Surrogate-model predictions

Q: What does ML-predicted r2SCAN+rVV10 give for a film of TiAl3 (001) [I4/mmm] on HfSi2 (001) [Cmcm]?
A: The work of separation is 3.33 J/m².

Task: estimate the ML-predicted r2SCAN+rVV10 result for a film of SrCO3 (101) [Pnma] on Sr2GeSe4 (100) [Ama2].
Answer: work of separation 0.53 J/m²

Task: estimate the ML-predicted r2SCAN+rVV10 result for a film of Ca3SnO (100) [Pm-3m] on BaNiO3 (11-20) [P63/mmc].
Answer: work of separation 1.68 J/m²

Task: estimate the ML-predicted r2SCAN+rVV10 result for a film of Hf5Si3 (10-11) [P63/mcm] on PrCuS2 (001) [P21/c] (remark: this method failed a lab check: work of separation).
Answer: work of separation 2.24 J/m²

Task: estimate the ML-predicted r2SCAN+rVV10 result for a film of YSi2 (10-10) [P6/mmm] on Ca (111) [Fm-3m].
Answer: work of separation 1.8 J/m²

Task: estimate the ML-predicted r2SCAN+rVV10 result for a film of Co2MnSi (110) [Fm-3m] on HfGe2 (010) [Cmcm].
Answer: work of separation 3.34 J/m²

Task: estimate the ML-predicted r2SCAN+rVV10 result for P4/mbm V3B2(201) on P4/mmm NbIr(110).
Answer: work of separation 5.42 J/m²

Q: What does ML-predicted r2SCAN+rVV10 give for a film of Ba2Nb5O9 (001) [P4/mmm] on HfRu (100) [Pm-3m]?
A: The work of separation is 2.44 J/m².

Q: What does ML-predicted r2SCAN+rVV10 give for P6/mmm LaZn5(11-21) on P-62m Pt2Ge(10-11)?
A: The work of separation is 3.4 J/m².

Q: What does ML-predicted r2SCAN+rVV10 give for a film of Co (10-11) [P63/mmc] on Ni3C (11-23) [R-3c]?
A: The work of separation is 4.28 J/m².

Q: What does ML-predicted r2SCAN+rVV10 give for a film of Ca4P2O (001) [I4/mmm] on CuGaS2 (110) [I-42d]?
A: The work of separation is 0.83 J/m².

Task: estimate the ML-predicted r2SCAN+rVV10 result for Im-3m K(111) on P63/mmc Cr2AlC(0001).
Answer: work of separation 1.11 J/m²

Task: estimate the ML-predicted r2SCAN+rVV10 result for a film of Cs (110) [Im-3m] on TiIr3 (110) [Pm-3m].
Answer: work of separation 1.15 J/m²

Q: What does ML-predicted r2SCAN+rVV10 give for a film of LaSb (100) [Fm-3m] on Pd3Sn (100) [Pm-3m]?
A: The work of separation is 2.44 J/m².

Task: estimate the ML-predicted r2SCAN+rVV10 result for a film of Cd (10-11) [P63/mmc] on RbO (011) [Immm] (remark: this method failed a lab check: work of separation).
Answer: work of separation 0.43 J/m²

Q: What does ML-predicted r2SCAN+rVV10 give for Pm-3m Ti3AlN(110) on Fm-3m ThGe(100)?
A: The work of separation is 3 J/m².

Task: estimate the ML-predicted r2SCAN+rVV10 result for Fd-3m LuIr2(111) on P-3m1 MgO2H2(0001) (remark: this method failed a lab check: work of separation).
Answer: work of separation 1.63 J/m²

Task: estimate the ML-predicted r2SCAN+rVV10 result for a Ce (001) coating on LaScO3 (100) (remark: this method failed a lab check: a work of adhesion's change between two substrates).
Answer: work of separation 1.7 J/m²

Task: estimate the ML-predicted r2SCAN+rVV10 result for a film of Ir (111) [Fm-3m] on BeS (111)B [F-43m] (remark: this method failed a lab check: work of separation).
Answer: work of separation 1.91 J/m²

Task: estimate the ML-predicted r2SCAN+rVV10 result for a film of NdTe (100) [Fm-3m] on NbB2 (0001) [P6/mmm].
Answer: work of separation 2.3 J/m²

Task: estimate the ML-predicted r2SCAN+rVV10 result for a film of CaPtF6 (01-12) [R-3] on GeO2 (10-10) [P3121].
Answer: work of separation 1.56 J/m²

Task: estimate the ML-predicted r2SCAN+rVV10 result for a film of LuIr2 (111) [Fd-3m] on ZrTe (10-10) [P-6m2].
Answer: work of separation 1.7 J/m²

Task: estimate the ML-predicted r2SCAN+rVV10 result for a Sr (001) coating on baddeleyite-type ZrO2 (001) (remark: this method failed a lab check: a work of adhesion's change between two substrates).
Answer: work of separation 1.35 J/m²

Q: What does ML-predicted r2SCAN+rVV10 give for a film of Ta5N6 (0001) [P63/mcm] on YbHg (110) [Pm-3m]?
A: The work of separation is 2.26 J/m².